Mg₂Al₂GaPO₉ (P-1), temp. 300 K by ML-r²SCAN → percentage contribution of four-phonon processes to the scattering of heat-carrying phonons 5.2